Estimates, from a fitted model

ML-estimated band gap E_g [eV]:
Bi0.14Sb1.86Te3 | 0.23
SiCuTlHgSe4 | 1.4
Bi2Se1.15Te1.85 | 0.26
AgGa0.7In0.3Se2 | 1.6
Ge0.85Si0.15C | 2.6
FeAs1.75C0.25 | 0.30
Sm2Se2Te | 1.6
Tb2Se3 (terbium(III) selenide) | 1.8
SrLi2SnSe4 | 2.2
RbHgTe | 1.1
Al0.85Ga0.15As0.9Sb0.1 (F-43m, no. 216) | 1.9
RbTi2BiO6 | 3.3
Na0.98Fe0.81Co0.19O2 | 2.0
Cs2TiAg2O4 | 3.0
Na3Ag11SeS6 | 1.3
TlNaTe2 | 0.71